# Values estimated by a neural network for real and hypothetical materials

[ML-r²SCAN] tetragonal Bi2MoO6 (P42/mnm): hole effective mass = 0.76 mₑ
[ML-r²SCAN] trigonal La2BiScO7 (P-3): hole effective mass = 3.11 mₑ